Formula, Space group, Method, Remark, Result
Sr2Ru2Au2C, C2/m, ML-r2SCAN meta-GGA, -, bulk modulus 83 GPa
PbBiTiO4Cl, Cm, ML-r2SCAN+rVV10, -, modulus of rigidity 31.6 GPa
AlAs0.6875P0.3125/Al0.5Ga0.5As on GaSb(001), -, ML-HSE06 with spin–orbit coupling, this method failed a lab check, band offset CBM(Al0.5Ga0.5As) − CBM(AlAs0.6875P0.3125) 0.11 eV
N-terminated diamond(110)–TaSi2 interface, -, ML-r2SCAN meta-GGA, -, interfacial energy σ 5.07 J/m^2